Surrogate-model predictions

formula, space group, system, theory, remark, "-2/-3 level, VBM-referenced [eV]"
o-HfO2, Pca21, Y occupying one Hf site and Mn at an interstitial site side by side, ML-predicted HSE06, shallow levels aren't counted, 5.71